Surrogate-model predictions

Compound & Symmetry & System & Method & Migration barrier [eV] \\
\hline
4H-carborundum & - & Re–vacancy pair moving on the Si sublattice, 1+ charge state & ML-predicted DFT-r2SCAN & 5.57 \\
wurtzite zinc monoxide & - & Se–vacancy pair moving on the O sublattice, neutral charge state & ML-predicted DFT-HSE06 & 2.98 \\
bixbyite yttrium sesquioxide & - & Cl–vacancy pair moving on the O sublattice, 1+ charge state & estimated DFT-HSE06 & 2.62 \\
zinc blende ZnTe & - & W$_{\mathrm{i}}$ diffusion, 1+ charge state & ML-estimated DFT-HSE06 & 1.18 \\
zinc blende ZnS & - & Re–vacancy pair moving on the Zn sublattice, 1- charge state & estimated DFT-HSE06 & 1.93 \\
garnet Y$_3$Al$_5$O$_{12}$ & - & Cu$_{\mathrm{i}}$ diffusion, neutral charge state & estimated DFT-HSE06 & 0.34 \\
hexagonal lanthanum sesquioxide & - & Ta$_{\mathrm{i}}$ diffusion, 5+ charge state & ML-predicted DFT-HSE06 & 2.21 \\
rock salt titanium(IV) carbide & - & Pt–vacancy pair moving on the Ti sublattice & ML-estimated DFT-r2SCAN & 5.08 \\
fluorite-type calcium difluoride & - & N–vacancy pair moving on the F sublattice, 1- charge state & estimated DFT-r2SCAN & 1.43 \\
rock salt magnesium monoxide & - & P$_{\mathrm{i}}$ diffusion, 1+ charge state & ML-estimated DFT-r2SCAN & 1.23 \\
CdTe & F-43m & Co migration by the interstitial mechanism, zinc-blende, charge 0 & surrogate DFT-r2SCAN & 0.38 \\
ordered crystalline indium gallium zinc oxide & - & Nb$_{\mathrm{i}}$ diffusion, 2+ charge state & estimated DFT-r2SCAN & 1.17 \\
wurtzite gallium mononitride & - & Ge$_{\mathrm{i}}$ diffusion, neutral charge state & estimated DFT-r2SCAN & 1.08 \\
rock salt tantalum(IV) carbide & - & Zr–vacancy pair moving on the C sublattice & ML-predicted DFT-r2SCAN & 4.24 \\
GeO2 & P42/mnm & La migration by the interstitial mechanism, rutile, charge +3 & surrogate DFT-r2SCAN & 1.78 \\
β-trisilicon tetranitride & - & Ta$_{\mathrm{i}}$ diffusion, neutral charge state & ML-estimated DFT-HSE06 & 1.08 \\
ordered ferroelectric Hf$_{0.5}$Zr$_{0.5}$O$_2$ & - & P$_{\mathrm{i}}$ diffusion, 3+ charge state & ML-estimated DFT-HSE06 & 1.52 \\
WSe2 & P63/mmc & Ge migration by the interstitial mechanism, bulk 2H, charge 0 & ML-estimated DFT-r2SCAN & 1.05 \\
zircon-type hafnium(IV) silicate & - & Cu$_{\mathrm{i}}$ diffusion, neutral charge state & ML-predicted DFT-r2SCAN & 0.15 \\
monoclinic hafnium(IV) oxide & - & Mn$_{\mathrm{i}}$ diffusion, neutral charge state & estimated DFT-HSE06 & 2.65 \\
ordered zinc blende Si$_{0.5}$Ge$_{0.5}$ & - & S$_{\mathrm{i}}$ diffusion, 2+ charge state & ML-DFT-r2SCAN & 1.28 \\
tetragonal zirconium(IV) oxide & - & Ni–vacancy pair moving on the Zr sublattice, 2+ charge state & estimated DFT-r2SCAN & 3.19 \\
bulk 2H-moly disulfide & - & H$_{\mathrm{i}}$ diffusion, 1+ charge state & ML-estimated DFT-r2SCAN & 0.55 \\
LiTaO3 & R3c & N migration by the vacancy mechanism, rhombohedral, on O's site, paired with a vacancy of O, charge -1 & ML-DFT-r2SCAN & 3.35 \\
rhombohedral lanthanum aluminium oxide & - & H$_{\mathrm{i}}$ diffusion, 1+ charge state & ML-DFT-r2SCAN & 0.5 \\
orthorhombic nickel monosilicide & - & Al–vacancy pair moving on the Si sublattice & surrogate DFT-r2SCAN & 1.65 \\
bcc columbium & - & F–vacancy pair moving on the Nb sublattice & estimated DFT-r2SCAN & 1.05 \\
zinc blende ZnSe & - & Fe–vacancy pair moving on the Zn sublattice, 3- charge state & surrogate DFT-r2SCAN & 1.39 \\
diamond-cubic elemental silicon & - & Sr$_{\mathrm{i}}$ diffusion, 2+ charge state & surrogate DFT-r2SCAN & 1.52 \\
fluorite-type cobalt disilicide & - & Te–vacancy pair moving on the Si sublattice & ML-predicted DFT-r2SCAN & 2.2 \\
diamond-cubic germanium & - & K$_{\mathrm{i}}$ diffusion, 1+ charge state & ML-predicted DFT-r2SCAN & 1.32 \\
TiO2 & P42/mnm & F migration by the vacancy mechanism, rutile, on O's site, paired with a vacancy of O, charge +1 & estimated DFT-HSE06 & 1.89 \\